The following values are all machine-learning estimates of the named functional's results, rather than calculations or measurements. Some random noise has been added.

If surrogate r2SCAN+rVV10 is used for NiAl(110) on ReB2(11-20) (rhenium diboride structure) with C at 6.7 atoms per nm² trapped beneath the film (remark: this method has passed no lab check, and failed one on pairs that react), the resulting impurity-modified work of separation is about 3.51 J/m².
Next is SiGe, ordered as zinc blende (the real alloy is random) with one Ru atom in place of a host Ge atom sitting right next to one Y atom in place of a host Ge atom, where surrogate HSE06 puts the binding energy (separated minus paired, all defects neutral) at 0.8 eV.
For a system consisting of one C atom in place of a host Si atom immediately neighbouring Br at a site normally held by Si in SiGe, ordered as zinc blende (the real alloy is random) (remark: all defects neutral), the surrogate HSE06 defect-defect binding energy is 0.5 eV.
According to surrogate r2SCAN, the interfacial segregation energy for Mg on a host lattice site located at the Si(111)/Y3Ge5 boundary (remark: an idealized interface) equals -1.53 eV.
The surrogate HSE06 functional places the complex binding energy (sum of the two neutral formation energies minus that of the neutral pair) for a single Co atom replacing Ge adjacent to the Ba_Ge substitutional defect in germanium at 1.4 eV.
System: Sn(100)/rock salt-type VC(001) with F at an areal density of 10.4 nm^-2 between film and substrate (remark: not checked against measurements); functional: surrogate r2SCAN; interfacial work of separation (both surfaces relaxed, impurity retained by the one that binds it more strongly): 0.6 J/m2.
Note that the surrogate r2SCAN best-site segregation energy for the Zr interstitial at the interface between Y2C (relaxed from COD 1531888) and Si(001) (remark: an idealized interface) is about -1.07 eV.
Modelling the SeV cluster in Si after capturing a single Pd interstitial (remark: all defects neutral) with surrogate HSE06, one finds that the interstitial trapping energy is 3.6 eV.
Property: work of separation; system: Cu(001) bonded to Ta3N5(110) (pseudobrookite structure) with C impurities at 8.9e14 cm⁻² in between (remark: this method failed its lab check); surrogate r2SCAN+rVV10 value: 0.9 J/m².
The surrogate r2SCAN+rVV10 number for the relaxed separation work of ζ-Fe2N-type W2C(111) covered first with Cr at an areal density of 9.2 nm^-2 and then with Ag(111) (remark: this method has passed no lab check, and failed one on pairs that react) is 3.1 J/m2.
Based on surrogate HSE06, the defect-pair binding energy (all species neutral, positive for attraction) for the 1NN complex of a single O interstitial with a single vanadium atom replacing Ge in SiGe (F-43m) is estimated at 1.78 eV.
